Zn5Cr4Fe (P4/mmm)
functional: ML-DFT-r2SCAN
K/G: 1.8

Hf4Mg6Al15Zn3Au4 (I-4m2)
functional: ML-DFT-r2SCAN
K/G: 1.7

WMnB2 (#119)
functional: ML-DFT-r2SCAN
K/G: 1.4

La2Ta3TiAg3Mo2 (#162)
functional: ML-DFT-r2SCAN
K/G: 3.0

TaZn3Ga3 (#166)
functional: ML-DFT-r2SCAN
K/G: 1.7

NiAsSbO6 (#163)
functional: ML-r2SCAN+U
K/G: 1.9

HfCoCuZn (#119)
functional: ML-DFT-r2SCAN
K/G: 3.0

Zn16Te4Se3S9 (#1)
functional: ML-r2SCAN+rVV10
K/G: 2.1